crystal & functional & remark & n-type SBH [eV] \\
\hline
GaN(0001) with a CaAu5 overlayer & ML-r2SCAN with HSE06 band edges & this method failed a lab check & 1.1 \\
BeTe(110) with an Y2In overlayer & ML-r2SCAN with HSE06 band edges & this method failed a lab check & 1.1 \\